{"formula": "C14H19N2O2", "sg": "Cc", "xc": "ML-r2SCAN, without spin-orbit coupling, over all directions", "mean electron effective mass [m_e]": 10}
{"formula": "CuMnFeF6", "sg": "P42nm, tetragonal", "xc": "ML-r2SCAN+U", "mean electron effective mass [m_e]": 2.7}
{"formula": "LiMgSb", "sg": "F-43m", "xc": "ML-r2SCAN+rVV10", "mean electron effective mass [m_e]": 0.3}
{"formula": "Sr2AmNbO6", "sg": "P21/c, monoclinic", "xc": "ML-r2SCAN meta-GGA", "mean electron effective mass [m_e]": 4}
{"formula": "La2ThSe5", "sg": "P4/n, tetragonal", "xc": "ML-r2SCAN meta-GGA", "mean electron effective mass [m_e]": 0.7}
{"formula": "USb2O6", "sg": "C2/m, monoclinic", "xc": "ML-r2SCAN+U", "mean electron effective mass [m_e]": 22}
{"formula": "HgSb2S4", "sg": "P-1, triclinic", "xc": "ML-r2SCAN meta-GGA", "mean electron effective mass [m_e]": 0.5}
{"formula": "ordered CsI0.2Br0.8", "sg": "Immm, orthorhombic", "xc": "ML-r2SCAN+rVV10", "mean electron effective mass [m_e]": 0.4}